Machine-learning estimates, not calculations

ML-predicted r2SCAN+rVV10 gives a hexagonal WN(0001)/trigonal Ag₂BaS₂(10-11) junction (remark: this method failed a lab check: work of separation) a W_sep of 1.86 J/m^2.
ML-predicted r2SCAN+rVV10 predicts that Pm-3m NdHg(110) on Pm-3m ZrRh3(100) has a W_sep of 3.45 J/m^2.
ML-predicted r2SCAN+rVV10 predicts that a monoclinic CoGe(001)/tetragonal BaWO₄(001) junction (remark: this method failed a lab check: work of separation) has a W_sep of 1.24 J/m^2.
ML-predicted r2SCAN+rVV10 gives a tetragonal Tb₂O₂Te(101)/trigonal ZrSe₂(0001) junction a W_sep of 0.59 J/m^2.
ML-predicted r2SCAN+rVV10 gives Pnma NiGe(101) on Cmcm VB(010) a W_sep of 4.37 J/m^2.
ML-predicted r2SCAN+rVV10 predicts that a hexagonal Ti₅Si₃(0001)/trigonal CaZn₂As₂(0001) junction (remark: this method failed a lab check: work of separation) has a W_sep of 2.89 J/m^2.
ML-predicted r2SCAN+rVV10 gives P63/mmc Mg(0001) on Pm-3m Ca3PN(110) (remark: this method failed a lab check: work of separation) a W_sep of 0.71 J/m^2.
ML-predicted r2SCAN+rVV10 gives a cubic Nb₃Sn(111)/cubic Rb₂TeCl₆(111) junction (remark: this method failed a lab check: work of separation) a W_sep of 1.6 J/m^2.
ML-predicted r2SCAN+rVV10 predicts that a CsCl-type SmRh(111)/tetragonal NbPd₃(112) junction has a W_sep of 3.41 J/m^2.
ML-predicted r2SCAN+rVV10 predicts that a fluorite-type NiSi₂(111)/body-centered tetragonal In(110) junction has a W_sep of 1.41 J/m^2.
ML-predicted r2SCAN+rVV10 gives a β-TeO₃(0001)/orthorhombic PbO(100) junction a W_sep of 1.23 J/m^2.
ML-predicted r2SCAN+rVV10 gives a rhombohedral Ni₃Se₂(10-11)/rocksaline MgMoN₂(10-12) junction (remark: this method failed a lab check: work of separation) a W_sep of 1.05 J/m^2.